Estimates for ideal, clean interfaces

Formula  Theory  Ideal work of separation [J/m2]
Fm-3m PbTe(111) on F-43m ZnSe(111)B  ML-predicted r²SCAN+rVV10  0.7
bcc W(110) with a PdTe(0001) overlayer  ML-predicted r²SCAN+rVV10  3.4